Estimated by a model fitted to DFT

According to ML-estimated hybrid DFT (HSE06), the Si vacancy adjacent to a Mg-for-Si substitution in α-quartz SiO2 (remark: shallow levels aren't counted) has a double acceptor level (−2/−1) above Ev of 3.7 eV. According to ML-predicted hybrid DFT (HSE06), the Co interstitial adjacent to a W-for-Hf substitution in monoclinic HfO2 has a complex binding energy for W_{Hf}⁰ + Co_{i}⁺¹ -> (W_{Hf}-Co_{i})⁺¹ (> 0 is attractive) of 0.35 eV. At the ML-estimated hybrid DFT (HSE06) level, the Li interstitial adjacent to a Cl-for-C substitution in 4H-SiC in P6_3mc, hexagonal (remark: shallow levels aren't counted) shows a double donor level (+1/+2) above Ev of 2.3 eV. At the ML-estimated hybrid DFT (HSE06) level, a W-for-In substitution adjacent to a F-for-O substitution in InGaZnO4 in P2/m, monoclinic (ordered mixed crystal) (remark: shallow levels aren't counted) shows a transition level (+3/+4) above Ev of 1.73 eV. At the ML-DFT (r2SCAN) level, diffusion of the Fe_{Zn}-V_{Zn} complex in ZnO (q=+1) shows a migration barrier of 1.61 eV. At the ML-DFT (r2SCAN) level, H diffusing interstitially in MoS2 in P6_3/mmc, hexagonal (bulk 2H, q=-1) shows a migration barrier of 0.77 eV. At the surrogate hybrid DFT (HSE06) level, a W-for-Zr substitution adjacent to a La-for-Zr substitution in monoclinic ZrO2 in P2_1/c, monoclinic (remark: shallow levels aren't counted) shows an acceptor level (−1/0) above Ev of 3.74 eV. At the ML-hybrid DFT (HSE06) level, the Si self-interstitial adjacent to P on a lattice site in Si shows a complex binding energy for P_{Si}⁺¹ + Si_{i}⁰ -> (P_{Si}-Si_{i})⁺¹ (> 0 is attractive) of 0.54 eV. At the ML-predicted hybrid DFT (HSE06) level, a Ti-for-In substitution adjacent to a Se-for-O substitution in c-In2O3 (remark: shallow levels aren't counted) shows a transition level (+3/+5) below Ec of 2.07 eV. According to ML-predicted hybrid DFT (HSE06), a La-for-Zr substitution adjacent to a Be-for-Zr substitution in HfZrO4 in Pc, monoclinic (ordered mixed crystal) has a complex binding energy for neutral defects (> 0 is attractive) of 1.68 eV. According to surrogate hybrid DFT (HSE06), the C interstitial adjacent to a Ca-for-Al substitution in θ-Al2O3 in C2/m, monoclinic has a complex binding energy for EF = Ev + Eg/2 (> 0 is attractive) of 0.82 eV. At the ML-hybrid DFT (HSE06) level, Te diffusing interstitially in YF3 in Pnma, orthorhombic (orthorhombic, q=+2) shows a migration barrier of 1.3 eV.